# Properties predicted by machine learning for possibly hypothetical materials (not simulated directly)

At the ML-DFT (r2SCAN) level, cubic Ca2ZnMoO6 in Fm-3m, #225 (temp. 300 K) shows an isotopically pure κph of 2.68 W/(m·K).
According to ML-DFT (r2SCAN), chalcopyrite-type LiPN2 (temp. 300 K) has an isotopically pure κph of 47 W/(m·K).
At the ML-DFT (r2SCAN) level, trigonal Nb2Cr3PO12 in P3, #143 (temp. 300 K) shows an isotopically pure κph of 5.8 W/(m·K).
At the ML-DFT (r2SCAN) level, tetragonal MgSn2WO6 in P-4m2, #115 shows a mean κ_lat at room temperature with no phonon–isotope scattering (r2SCAN phonon BTE) of 1.66 W/(m·K).
According to ML-DFT (r2SCAN), orthorhombic EuThAu2O2F8 in Cmc21, #36 (temp. 300 K) has an isotopically pure κph of 1.69 W/(m·K).
At the ML-r2SCAN+U level, monoclinic Ag3Ni2SbO6 in C2/m, #12 (temp. 300 K) shows an isotopically pure κph of 15.9 W/(m·K).
At the ML-DFT (r2SCAN) level, tetragonal Li2BaSnTe4 in I-42m, #121 shows a mean κ_lat at room temperature with no phonon–isotope scattering (r2SCAN phonon BTE) of 1.43 W/(m·K).
According to ML-r2SCAN+rVV10, monoclinic HfW2O8 (hafnium tungstate) in C2/m, #12 has a mean κ_lat at room temperature with no phonon–isotope scattering (r2SCAN phonon BTE) of 3.3 W/(m·K).